rhombohedral Sn2O3(0001) slab [R-3c] by ML-r2SCAN+rVV10 -> surface energy σ 0.2 J m-2
trigonal Ni6ZnGa5(10-11) slab [P-3m1] by ML-r2SCAN+rVV10 -> surface energy σ 1.8 J m-2
SnHf3N2 [P63/mmc], (20-21) surface by ML-DFT-r2SCAN -> surface energy σ 1.6 J m-2
double perovskite Rb2NaInF6(210) slab by ML-DFT-r2SCAN -> surface energy σ 0.5 J m-2